Properties predicted by machine learning (not simulated directly).

Calculations on Hg2SiO4 (Pnma, orthorhombic) with ML-r2SCANh yield an electronic part of the relative permittivity (εel) of 3.9.